Estimates for ideal, clean interfaces

## HoRh (110) (Pm-3m)/CoPt (001) (P4/mmm)
ML-estimated r2SCAN+rVV10 results
W<sub>sep</sub>: 4 J m⁻²

## RbErO<sub>2</sub> (0001) (R-3m)/CdS (110) (F-43m)
ML-estimated r2SCAN+rVV10 results
W<sub>sep</sub>: 0.3 J m⁻²

## Mo<sub>2</sub>GaC (0001) (P6<sub>3</sub>/mmc)/NiSi<sub>2</sub> (110) (Fm-3m)
ML-estimated r2SCAN+rVV10 results
W<sub>sep</sub>: 4.4 J m⁻²

## BaMoO<sub>4</sub> (112) (I4<sub>1</sub>/a)/SrBi<sub>2</sub>Ta<sub>2</sub>O<sub>9</sub> (100) (Cmc2<sub>1</sub>)
ML-estimated r2SCAN+rVV10 results
W<sub>sep</sub>: 0.9 J m⁻²

## Pd<sub>2</sub>Ge (11-21) (P-62m)/K<sub>2</sub>O (110) (Fm-3m)
ML-estimated r2SCAN+rVV10 results
remark: this method failed a lab check: work of separation
W<sub>sep</sub>: 1.3 J m⁻²

## Pm-3n Nb3Au(110) on Pm-3m YMg(100)
ML-estimated r2SCAN+rVV10 results
W<sub>sep</sub>: 3 J m⁻²

## ScGe (010) (Cmcm)/In<sub>2</sub>Ge<sub>2</sub>O<sub>7</sub> (110) (C2/m)
ML-estimated r2SCAN+rVV10 results
remark: this method failed a lab check: work of separation
W<sub>sep</sub>: 2.3 J m⁻²

## I4/mcm CuAl2(101) on Pnma Pd3B(110)
ML-estimated r2SCAN+rVV10 results
W<sub>sep</sub>: 3.5 J m⁻²

## TiGe<sub>2</sub> (111) (Fddd)/TbZn (110) (Pm-3m)
ML-estimated r2SCAN+rVV10 results
W<sub>sep</sub>: 2.2 J m⁻²

## Cmcm TaB(001) on I41/a SrAu2O4(110)
ML-estimated r2SCAN+rVV10 results
remark: this method failed a lab check: work of separation
W<sub>sep</sub>: 5.1 J m⁻²

## Na<sub>2</sub>O (111) (antifluorite structure) with a Pt (111) overlayer
ML-estimated r2SCAN+rVV10 results
remark: this method failed a lab check: a work of adhesion's change between two substrates
W<sub>sep</sub>: 0.8 J m⁻²

## P42/mnm MgSb2O6(001) on P-3m1 BaMg2Sb2(10-11)
ML-estimated r2SCAN+rVV10 results
W<sub>sep</sub>: 1.9 J m⁻²

## Pm-3m NdCd(111) on C2/m Nb2Se(100)
ML-estimated r2SCAN+rVV10 results
W<sub>sep</sub>: 1.9 J m⁻²

## Ru (10-11) (P6<sub>3</sub>/mmc)/HfSi<sub>2</sub> (010) (Cmcm)
ML-estimated r2SCAN+rVV10 results
W<sub>sep</sub>: 5.4 J m⁻²

## PtAl (110) (P2<sub>1</sub>3)/Sr<sub>2</sub>Nb<sub>5</sub>O<sub>9</sub> (001) (P4/mmm)
ML-estimated r2SCAN+rVV10 results
W<sub>sep</sub>: 2 J m⁻²

## Ti-terminated Ti<sub>2</sub>GaC (0001) (211 MAX structure) with an Al<sub>3</sub>Sc (111) overlayer
ML-estimated r2SCAN+rVV10 results
remark: this method has passed no lab check, and failed one on pairs that react
W<sub>sep</sub>: 3.7 J m⁻²